Estimates for ideal, clean interfaces

Compound  Functional  Remark  Work of separation [J m-2]
cubic LuRh2(111)/hexagonal TaS2(0001) junction  estimated r2SCAN+rVV10  -  2.48
NaCl-type InTe(110)/tetragonal MgF2(110) junction  estimated r2SCAN+rVV10  this method failed a lab check: work of separation  0.37